Machine-learning estimates, not calculations

Formula  Space group  Case  Functional  Remark  Result
CuAu-I ordered InGaAs2  -  Nb_In substitutional defect paired with Ti at a site normally held by Ga at nearest-neighbour distance, an ordered alloy  surrogate HSE06  -  binding energy for E_F pinned at the valence band's top -0.5 eV
zircon, ZrSiO4  -  Ca on Si's site next to Mg on Zr's site  ML-HSE06  shallow levels aren't counted  +1/0 level relative to the VBM 0.74 eV
4H-SiC  P63mc  Cd on C's site next to Cl on C's site  ML-predicted HSE06  -  reaction energy gain for Cd_C(-1) + Cl_C(+3) → Cd_C–Cl_C(+2) 1.68 eV
wurtzite BeO  P63mc  single Ca atom replacing Be next to substitutional B on the Be site  surrogate HSE06  shallow levels aren't counted  charge transition level (-3/-4) below the conduction band minimum 0.62 eV
cubic BAs  -  P on As's site next to a vacancy of B  ML-estimated HSE06  -  energy released by the reaction P_As(0) + v_B(0) → P_As–v_B(0) 0.6 eV
rhombohedral YOF  -  Mn_Y bound to a nearest-neighbour Y vacancy, q = -3  ML-estimated r2SCAN  -  activation energy for migration 2.79 eV
zincite (ZnO)  -  O monovacancy next to one Y atom in place of a host Zn atom  ML-HSE06  -  binding energy of the pair in charge state +3 -1.09 eV
corundum (Al2O3)  -  complex of a Cu atom at an interstitial site and a Cu_i interstitial  surrogate HSE06  -  Fermi-level-dependent binding energy at the valence band's top -2.34 eV